Calculated results with some random noise added

beta-Ga2O3 (C2/m), Zn on Ga's site next to Zn on Ga's site
functional: approximate HSE06
complex binding energy (isolated defects minus complex) for (Zn_Ga–Zn_Ga)⁰ from Zn_Ga⁰ + Zn_Ga⁰: 0.91 eV

bixbyite In2O3 (Ia-3), Ga on In's site next to a vacancy of O
functional: approximate HSE06
complex binding energy (isolated defects minus complex) for (Ga_In–Va_O)²⁺ from Ga_In⁰ + Va_O²⁺: 0.74 eV

rhombohedral perovskite AlLaO3, Si–vacancy complex (SiAl–VLa)
functional: approximate HSE06
remark: the host may rearrange around Si_Al–v_La(0)
complex binding energy (isolated defects minus complex) for neutral defects: 5.49 eV

monoclinic HfO4Zr (Pc), Si–vacancy complex (SiHf–VO), an ordered alloy
functional: approximate HSE06
(2+/0) thermodynamic transition level above the valence band edge: 4.33 eV

α-quartz SiO2 (P3221), B on Si's site next to Ge on Si's site
functional: approximate HSE06
remark: the host may rearrange around B_Si–Ge_Si(-3); some electrons of B_Si–Ge_Si(-3) may be the host's own; B_Si–Ge_Si(-3) may not be converged
(1-/3-) thermodynamic transition level above the valence band edge: 7.31 eV

wurtzite GaN (P63mc), Ca on Ga's site next to interstitial Ga
functional: approximate HSE06
complex binding energy (isolated defects minus complex) for (Ca_Ga–Ga_i)²⁺ from Ca_Ga¹⁻ + Ga_i³⁺: 2.92 eV

3C-CSi (F-43m), diffusion of Si-site O via Si vacancies, 2- charge state, unpaired electrons: 2
functional: approximate HSE06
remark: If the spin changes on the way, to 0 unpaired electrons, the barrier in r2SCAN could be as low as 6.79 eV; If the spin changes on the way, to 0 unpaired electrons, the barrier in HSE06 could be as low as 6.85 eV; In r2SCAN, in the smaller cell, this record's own spin lies at only 7.41 eV at the highest saddle of the path with 0 unpaired electrons
migration barrier in all three dimensions: 8.71 eV

o-HfO2 (Pca21), Al–Sr complex (AlHf–SrHf)
functional: approximate HSE06
remark: the host may rearrange around Al_Hf–Sr_Hf(+3); the host may rearrange around Al_Hf(+1); the host may rearrange around Sr_Hf(+2)
complex binding energy (isolated defects minus complex) for (Al_Hf–Sr_Hf)³⁺ from Al_Hf¹⁺ + Sr_Hf²⁺: 0.83 eV

Ge-I, C–Li complex (C_Ge–Li_i)
functional: approximate HSE06
complex binding energy (isolated defects minus complex) for Fermi energy at mid-gap: 0.19 eV

diamond cubic Si, Pt–Te complex (PtSi–TeSi)
functional: approximate HSE06
complex binding energy (isolated defects minus complex) for (Pt_Si–Te_Si)²⁺ from Pt_Si⁰ + Te_Si²⁺: 0.89 eV

cubic diamond (C), O–Sn complex (OC–SnC)
functional: approximate HSE06
complex binding energy (isolated defects minus complex) for Fermi energy at the conduction band edge: 5.08 eV

monoclinic O2Zr (P21/c), Ag interstitial migration, 1+ charge state
functional: approximate r2SCAN
migration barrier in all three dimensions: 2.06 eV

wurtzite AlN (P63mc), Ge on Al's site next to Zn on Al's site
functional: approximate HSE06
complex binding energy (isolated defects minus complex) for Fermi energy at mid-gap: 0.73 eV

zinc-blende InP (F-43m), O–Se complex (OP–SeP)
functional: approximate HSE06
remark: the host may rearrange around O_P–Se_P(0)
complex binding energy (isolated defects minus complex) for neutral defects: 0.63 eV

CaF2 (Fm-3m), P migration by the interstitial mechanism, fluorite-type, charge +5
functional: approximate r2SCAN
remark: 7 of the search's elastic bands or relaxations gave no result, which could hide a lower path; In r2SCAN a form with the displaced host atom further from the guest, or the host further rearranged, lies up to 0.1 eV below the lowest compact form; In r2SCAN the search met a form with two or more host atoms on other elements' sites, 2.6 eV under the path's top
migration barrier in all three dimensions: 3.03 eV

cubic O3Y2 (Ia-3), vacant O site (VO)
functional: approximate HSE06
remark: at or just beyond a band edge in HSE06
(1-/2-) thermodynamic transition level above the valence band edge: 6.02 eV